crystal  symmetry  case  method  remark  (-1/0) acceptor level above the valence band [eV]
Ag2Al2TeSe3  C2  O on Te's site  ML-HSE  further charges may be stable  1.93